# Approximate values from a learned model for real and hypothetical materials

[ML-r²SCAN] BeSrS2 (space group Cmc21, #36): formation energy from the elements = -1.73 eV per atom
[ML-r2SCAN+rVV10 with HSE06 band edges] MoSi2 (110)/1L-BiOBr junction (remark: this method failed a lab check): Schottky barrier height for electrons = -0.59 eV
[ML-r2SCAN+rVV10] Y2Sb3 (space group P4/nmm, #129), (112) surface: specific surface energy = 0.86 J m⁻²
[ML-r2SCAN+rVV10] Ru (0001) deposited on MnP-structured PtSi (111) (remark: this method failed a lab check): work of separation W_sep = 3.85 J m⁻²
[ML-r²SCAN] Ag2SbTeS4 (space group C2/c, #15): estimated band-gap energy = 0.00 eV
[an ML model of a dielectric-dependent hybrid + spin-orbit coupling] junction between PbTiO3 and K0.5Ag0.5Ta0.75Sb0.25O3 on LSAT(001) (remark: this method failed a lab check): band offset VBM(PbTiO3) − VBM(K0.5Ag0.5Ta0.75Sb0.25O3) = 1.13 eV
[ML-r2SCAN+rVV10] Sr2P2S6 (space group R-3, #148), (10-11) surface: VBM depth below vacuum = 5.85 eV
[ML-r²SCAN] Zn2Co7Si8B14Rh (space group I41/amd, #141), (100) surface: specific surface energy = 1.76 J m⁻²